* tetragonal CdGa2GeSb4 (space group I-42m), Vac_Cd migration, ion charge: 2, path: the easiest: ML-HSE06 on a learned potential's paths migration barrier 1.5 eV
* tetragonal BaKTeF (space group P4/nmm), (102) surface plane: ML-r2SCAN+rVV10 ionization potential 3.7 eV
* Re3Cr on amorphous Al2O3 with 4.5 O/nm² between them: ML-r2SCAN (remark: a learned potential made the glass; this method failed a lab check) WF_eff 4.7 eV
* tetragonal Sr2SnO4 (space group I4/mmm), oxygen self-interstitial, defect formation energy minimized over growth conditions: ML-r2SCAN with HSE06 band edges (remark: further charges may be stable) defect formation energy E^f for a mid-gap Fermi level 1.6 eV
* HgCd4Tl2Se8 (space group P2): ML-DD-RSH-CAM with spin-orbit coupling estimated E_gap 1.2 eV
* K4Mn15S21 (space group C2/m): ML-r2SCAN estimated E_gap 0.0 eV
* Hf2Ga3 on Si(110), with segregated N: ML-r2SCAN with HSE06 band edges (remark: this method failed a lab check) n-type barrier height 0.4 eV
* bilayer of Fe3S4: ML-r2SCAN+rVV10 (remark: this method failed a lab check) work of adhesion (W_ad) 0.38 J m⁻²